## R-3 Y6WO12(10-11) on R-3m Ba3P2O8(0001), lattice match 2
ML-r²SCAN+rVV10 results
remark: this method failed a lab check
interfacial work of separation: 1.04 J/m^2

## R-3 BaSnF6(01-12) on F-43m BN(110)
ML-r²SCAN+rVV10 results
remark: this method failed a lab check
interfacial work of separation: 0.73 J/m^2

## C2/m AlWO4(20-1) on P3121 GeO2(10-10)
ML-r²SCAN+rVV10 results
remark: this method failed a lab check
interfacial work of separation: 1.72 J/m^2

## Pm-3m TmMg(111) on P-6m2 ZrTe(10-10)
ML-r²SCAN+rVV10 results
remark: this method failed a lab check
interfacial work of separation: 1.69 J/m^2

## P4mm PbTiO3(100) on C2/c ZrMo2O8(20-1)
ML-r²SCAN+rVV10 results
remark: this method failed a lab check
interfacial work of separation: 1.17 J/m^2

## F-43m BP(111)B on R-3m Bi2Se3(0001)
ML-r²SCAN+rVV10 results
remark: this method failed a lab check
interfacial work of separation: 0.51 J/m^2

## I4/mcm Fe2B(001) on Pmc2_1 AlScN2(100) [wurtzite (11-20)], lattice match 2
ML-r²SCAN+rVV10 results
remark: this method failed a lab check
interfacial work of separation: 2.68 J/m^2

## Pm-3n V3Sb(100) on I-42m Cu2ZnGeS4(001)
ML-r²SCAN+rVV10 results
remark: this method failed a lab check
interfacial work of separation: 2.61 J/m^2

## Fm-3m Au(111) on C2/m In2Si2O7(010)
ML-r²SCAN+rVV10 results
remark: this method failed a lab check
interfacial work of separation: 1.06 J/m^2

## P6_3/mmc NiSb(0001) on F-43m AlSb(110)
ML-r²SCAN+rVV10 results
remark: this method failed a lab check
interfacial work of separation: 2.14 J/m^2

## Cmc2_1 Ca3Ti2O7(100) on P6_3mc AlN(11-20)
ML-r²SCAN+rVV10 results
remark: this method failed a lab check
interfacial work of separation: 2.74 J/m^2

## Fm-3m Pt(110) on P2_1/c La2SiO5(10-1)
ML-r²SCAN+rVV10 results
remark: this method failed a lab check
interfacial work of separation: 1.39 J/m^2

## F-43m SiC(100) on Pmc2_1 AlGaN2(010) [wurtzite (10-10)]
ML-r²SCAN+rVV10 results
remark: this method failed a lab check
interfacial work of separation: 3.35 J/m^2

## Pnma CaSc2O4(100) on Fddd RuAl2(001)
ML-r²SCAN+rVV10 results
remark: this method failed a lab check
interfacial work of separation: 1.12 J/m^2

## Fd-3m LaMg2(110) on Pm-3m RuAl(110)
ML-r²SCAN+rVV10 results
remark: this method failed a lab check
interfacial work of separation: 2.97 J/m^2

## I4/mmm TiAl3(112) on P21/c Ca3WO6(001)
ML-r²SCAN+rVV10 results
remark: this method failed a lab check
interfacial work of separation: 1.68 J/m^2

## Pm-3m HoRh(111) on R-3c NaNO3(0001)
ML-r²SCAN+rVV10 results
remark: this method failed a lab check
interfacial work of separation: 3.50 J/m^2

## P2_1/c Mg3P2O8(011) on Fd-3m Si(110), lattice match 4
ML-r²SCAN+rVV10 results
remark: this method failed a lab check
interfacial work of separation: 0.67 J/m^2

## Pnma Sb2Se3(100) on Pnma Sb2Se3(100)
ML-r²SCAN+rVV10 results
remark: this method failed a lab check
interfacial work of separation: 0.27 J/m^2

## Pmn2_1 Ag3PS4(010) on I-42m Zr3GeO8(103)
ML-r²SCAN+rVV10 results
remark: this method failed a lab check
interfacial work of separation: 0.83 J/m^2

## Fm-3m ZrO2(110) on I4/mcm CuAl2(110)
ML-r²SCAN+rVV10 results
remark: this method failed a lab check
interfacial work of separation: 1.79 J/m^2

## Pnma IrSi(101) on P6_3/mmc Zr2N2S(0001)
ML-r²SCAN+rVV10 results
remark: this method failed a lab check
interfacial work of separation: 1.86 J/m^2

## I-42m NiSi3P4(100) on P-3m1 La2O3(0001)
ML-r²SCAN+rVV10 results
remark: this method failed a lab check
interfacial work of separation: 1.16 J/m^2

## Fm-3m CaF2(111) on R-3m MoB2(10-14)
ML-r²SCAN+rVV10 results
remark: this method failed a lab check
interfacial work of separation: 0.69 J/m^2